Compound  Space group  Functional  Bulk modulus B [GPa]
La₂Ta₄TiO₁₅  P1̄  ML-r2SCAN  144
Mn₂Ti₃Nb(PO₄)₆  R3  ML-r2SCAN+U+rVV10  136
Hf₃Zr₃Ni₂Ag₄Mo₃Pd₁₉  F4̄3m  ML-PBEsol  192
SrCrFe₂Si₃W₅  P4/nmm  ML-r2SCAN  124
YAuRu2O6  P1  ML-r2SCAN  149
Sr₆IrS₂  P6̄2m  ML-r2SCAN+rVV10  33.8
Zr4Sc15Ti8Ga5N32  Fdd2  ML-r2SCAN  217
Sc₄InN₃  P6₃/mmc  ML-r2SCAN+rVV10  149
Pd5AlSn  P4/mmm  ML-r2SCAN  154
ZrNiSi  Pnma  ML-r2SCAN  172
Y2Ga4Fe3Ni  P4mm  ML-r2SCAN  103
Zr₂SnO₆  P3̄m1  ML-r2SCAN+rVV10  216
Th₃Sn₂N₂  C2/m  ML-r2SCAN+rVV10  89
La₃Y₂Hf₂Sc₃Zn₁₀  P1  ML-r2SCAN  70
Sr₃Cr₃Ga₆CuNi₂  I4mm  ML-r2SCAN  64
Lu₂CH  R3̄m  ML-r2SCAN  98